ML-r2SCAN meta-GGA gives K5Pr4Si4O16F [I-4] a conduction-band effective mass of 0.83 m0.
ML-r2SCAN meta-GGA predicts that NpGe2Te2Mo4HO13 [P1] has a conduction-band effective mass of 5.9 m0.
ML-r2SCAN+rVV10 predicts that AuSbS3 [P2_1/c] has a conduction-band effective mass of 0.61 m0.
ML-r2SCAN+rVV10 gives Na9Li6Ta5Se20 [C2] a conduction-band effective mass of 2.42 m0.
ML-r2SCAN+rVV10 gives Sr2Ac4Ge2Br7Cl [Fdd2] a conduction-band effective mass of 0.48 m0.
ML-r2SCAN meta-GGA predicts that BaBi4Pb4O15 [Cmc2_1] has a conduction-band effective mass of 0.59 m0.
ML-r2SCAN+rVV10 gives Mg3Al2N4 [C2/c] a conduction-band effective mass of 0.30 m0.
ML-r2SCAN+U predicts that Zn3(PO4)2 [P2_1/c] has a conduction-band effective mass of 0.44 m0.
ML-r2SCAN+rVV10 predicts that CdV2Br6 [C2/m] has a conduction-band effective mass of 0.73 m0.
ML-r2SCAN meta-GGA gives CaMgSi [P2_1/m] a conduction-band effective mass of 0.31 m0.
ML-r2SCAN+rVV10 predicts that PTeAt [P3m1] has a conduction-band effective mass of 0.216 m0.
ML-r2SCAN+rVV10 gives C18H14O2S2 [P-1] a conduction-band effective mass of 4.0 m0.
ML-r2SCAN+rVV10 gives N2H6O2 [P6_322] a conduction-band effective mass of 0.62 m0.
ML-r2SCAN+rVV10 predicts that Nb3SIBr6 [P3m1] has a conduction-band effective mass of 2.8 m0.
ML-r2SCAN meta-GGA gives Na2HfO3 [Cmcm] a conduction-band effective mass of 0.49 m0.
ML-r2SCAN meta-GGA gives RbGa3V6O20 [C222_1] a conduction-band effective mass of 9.3 m0.
ML-r2SCAN+rVV10 gives Tl2SeOF4 [P-1] a conduction-band effective mass of 1.24 m0.
ML-r2SCAN+rVV10 predicts that SnK2Br2 [R-3m] has a conduction-band effective mass of 0.42 m0.
ML-r2SCAN+rVV10 gives C6H14W2N2O8S4Zn [P2_1] a conduction-band effective mass of 15.8 m0.
ML-r2SCAN+rVV10 predicts that CsTiPS5 [P-1] has a conduction-band effective mass of 2.9 m0.
ML-r2SCAN+U predicts that KFeO(CO3) [Pnma] has a conduction-band effective mass of 8.9 m0.
ML-r2SCAN+rVV10 gives Zr4H4N6O2 [C2/c] a conduction-band effective mass of 1.36 m0.
ML-r2SCAN meta-GGA predicts that RbK2ZnH5 [I4/mcm] has a conduction-band effective mass of 0.71 m0.
ML-r2SCAN+rVV10 gives NaLiBeTe2 [P6_3] a conduction-band effective mass of 0.60 m0.